A fitted model's guesses (not calculations):

crystal	symmetry	method	ab-plane effective electron mass [m_e]
VNbSnO6	P42nm, #102	ML-DFT (r2SCAN)	3.5
GaPbTlF6	P312, #149	ML-r²SCAN+U	0.91
CsTlK2F6	R3	ML-DFT (r2SCAN)	1.07
MnSrLi3N3	R-3, #148	ML-DFT (r2SCAN)	3.2
Bi14V3Ca7NaO35	P63mc, #186	ML-r²SCAN+U	4.4
RbGdSeS	R3m	ML-r²SCAN+rVV10	0.60
Sr2SiO4	P-3m1, #164	ML-DFT (r2SCAN)	0.46
Mo3AsP6O24	R3, #146	ML-DFT (r2SCAN)	8.8
Al2Ca2TlF11	I4/mmm, #139	ML-DFT (r2SCAN)	1.26
RbNaIrF6	P312	ML-DFT (r2SCAN)	31
K3Co2H9	P63/mmc	ML-DFT (r2SCAN)	2.9
NiP2O4	I41/a, #88	ML-r²SCAN+U	9.8